Machine-learning estimates, not calculations

According to ML-r²SCAN+rVV10, Fm-3m Au(111) on Fd-3m LaRh2(110) has a W_sep of 3.01 J/m^2.
At the ML-r²SCAN+rVV10 level, LiF(100) (Fm-3m) covered by Ta(100) (Im-3m) (remark: this method failed a lab check: work of separation) shows a W_sep of 0.38 J/m^2.